ML estimates for real and hypothetical materials (not first-principles results):

1L-WSSe (S side down)/Co (10-10) interface by ML-r2SCAN+rVV10 → work of separation without relaxation 1.1 J/m²
ZrNi on SiGe(110) by ML-r2SCAN with HSE06 band edges (remark: this method failed a lab check) → electron Schottky barrier 0.6 eV
C5H7CdBr2NO2 (P212121) by ML-r2SCAN+rVV10 → E_f -0.5 eV/atom
hexagonal Ba3Mn2HfO9 (P63/mmc) by ML-r2SCAN+U (remark: without LO-TO splitting) → ω_max(Γ) 786 cm^-1
(0001) hexagonal Th2Cu5Si5Ni surface (P63/mmc) by ML-PBEsol → E_vac − EF 4.0 eV
(100) cubic La2ZrRh surface (Pm-3m) by ML-r²SCAN → E_vac − EF 2.8 eV
a-B29.1Ca13.7O57.3 by ML-r2SCAN+rVV10 (remark: a learned potential made the glass) → dens. 2.5 g cm⁻³
tetragonal Zr9TiGeN9 (I4/mmm) by ML-PBEsol → bulk resistivity at room temperature 36 uOhm cm
tetragonal ordered CuSn0.5Ge0.5Se2 (I-42m), interchange of one Cu atom and one Sn atom, charge: 0 by ML-r²SCAN → defect formation energy E_form of a closely spaced antisite pair 0.7 eV
BiScO3/AgNbO3 on K0.5Na0.5NbO3(001) by an ML model of a dielectric-dependent hybrid + spin-orbit coupling (remark: this method failed a lab check) → VBO (BiScO3 − AgNbO3) 0.0 eV
film of body-centered cubic W (110) on PbS (100) by ML-r2SCAN+rVV10 with HSE06 band edges (remark: this method failed a lab check) → electron Schottky barrier 0.0 eV
hexagonal Mn4Sb3Te (P-6m2) by ML-r²SCAN (remark: without LO-TO splitting) → ω_max(Γ) 208 cm^-1
monolayer InSe on Ru(0001) by ML-r2SCAN+rVV10 → work of separation without relaxation 1.5 J/m²
a-P24.1Na10.3O65.5 by ML-r2SCAN+rVV10 (remark: a learned potential made the glass) → E-modulus 40 GPa
orthorhombic Sr2Pt3Si5 (Ibam), neutral platinum monovacancy (V_Pt), Pt-rich by ML-r²SCAN → defect formation energy 2.6 eV
cubic Ag2CoGa (Fm-3m) by ML-HSE06 → predicted energy band gap 0.0 eV
ErS on 6H-SiC(0001) by ML-r2SCAN with HSE06 band edges (remark: this method failed a lab check; 4f levels left out) → electron Schottky barrier 1.2 eV
Zr (P63/mmc), dilute Y solute by ML-r²SCAN → heat of solution with respect to the pure elemental solute 0.4 eV
orthorhombic CaSnO3, neutral calcium monovacancy (V_Ca), Ca-rich by ML-r²SCAN → defect formation energy 10.6 eV
triclinic CaSi(BO3)2 (P-1) by ML-r2SCAN+rVV10 → K0 143 GPa
ScAlO3 (100)/Si (111) junction, lattice match 4 by ML-r2SCAN+rVV10 with HSE06 band edges → VBO (ScAlO3 − Si) -4.3 eV
amorphous Al60Si25Sc15 oxide by ML-r²SCAN (remark: a learned potential made the glass) → formation energy -3.1 eV/atom
chalcopyrite ZnSiN2, neutral nitrogen monovacancy (V_N), N-rich by ML-r²SCAN → defect formation energy 5.4 eV
(010) orthorhombic KTl2NbO4 surface (Pmn21), from the bulk band edges by ML-r2SCAN+rVV10 → ionization potential (IP) 5.1 eV